# Machine-learning estimates

a-Si₀.₄₈S₀.₂₉Se₀.₂₃ was studied in ML-r2SCAN (remark: a learned potential made the glass), where its static relative permittivity equals 6.95.